Calculated results with some random noise added

With approximate r2SCAN, we obtain for F hopping via vacancies in HfO2 (space group Pca21) (polar orthorhombic, on O's site, paired with a vacancy of O, charge +1) (remark: At the highest saddle the closed shell isn't the lowest electronic state; If the spin changes on the way, to 2 unpaired electrons, the barrier in r2SCAN could be as low as 2.42 eV; If the spin changes on the way, to 2 unpaired electrons, the barrier in HSE06 could be as low as 2.57 eV; In r2SCAN, in the smaller cell, this record's own spin lies at only 1.73 eV at the highest saddle of the path with 2 unpaired electrons) a long-range migration barrier (along [0 0 1]) of 3.36 eV.